# Surrogate-model predictions for possibly hypothetical materials

With ML-RPBE, we obtain for TiVN(101) (#129) an adsorption energy of CO by RPBE of -2.22 eV.
With an ML model of the study of adsorption in HSE06+D4 (starting from r2SCAN's structures), we obtain for Mg₂PdAu₄(112) (#139) an adsorption energy of CO by HSE06+D4 of -1.27 eV.
With ML-r2SCAN, we obtain for Bi₂MgS₄(0001) (#166) an adsorption energy of CO by r2SCAN of -0.11 eV.
With an ML model of the study of adsorption in HSE06 (starting from r2SCAN's structures), we obtain for Ba₆NbSi₃Ge(112) (#8) an adsorption energy of H by HSE06 of -0.81 eV.
With an ML model of the study of adsorption in HSE06 (starting from r2SCAN's structures), we obtain for Zr₄BeN₂(021) (#63) an adsorption energy of Cl by HSE06 of -3.17 eV.
With an ML model of the study of adsorption in HSE06 (starting from r2SCAN's structures), we obtain for Hf₂RhCl(0001) (#194) an adsorption energy of CO by HSE06 of -1.26 eV.
With ML-BEEF-vdW, on RPBE's structures, we obtain for Sc₂SiS(101̄3) (#194) an adsorption energy of OH by BEEF-vdW of -1.89 eV.
Calculations on the (100) surface of Ni2TiGa (Fm-3m) with ML-RPBE yield an adsorption energy of C by RPBE of 1.11 eV.